Surrogate-model predictions

surrogate r2SCAN+rVV10 run on Fm-3m HfC(100) on C2/c YNbO4(010) (remark: this method failed a lab check: work of separation) finished: work per unit area to separate the interface into two free surfaces = 0.84 J m-2
surrogate r2SCAN+rVV10 run on Fm-3m AcH2(111) on I41/a BaMoO4(101) (remark: this method failed a lab check: work of separation) finished: work per unit area to separate the interface into two free surfaces = 0.72 J m-2